Output of a DFT surrogate for real and hypothetical materials (not first-principles results):

formula, symmetry, method, remark, result
Sc₂₁.₈Si₁₅.₂O₆₃ glass, -, an ML model of a learned potential, -, density (d) 3.17 g/cm³
Zn₉Te₇SeS, Cc, ML-r2SCANh, without LO-TO splitting, top zone-centre optical mode 274 cm^-1
(111) Cs₂NaRhF₆ surface, Fm3̄m, ML-r²SCAN, -, specific surface energy 0.42 J/m^2
C12H8CoN4, C2/c, ML-r2SCAN+rVV10, -, CBM effective mass 10.0 m_e